Estimated by a model fitted to DFT

| Crystal | Symmetry | System | Method | Remark | (+3/+2) charge transition level above the VBM [eV] |
|---|---|---|---|---|---|
| monoclinic HfO2 | P21/c | N on O's site next to Sc on Hf's site | ML-predicted HSE06 | shallow levels aren't counted | 1.5 |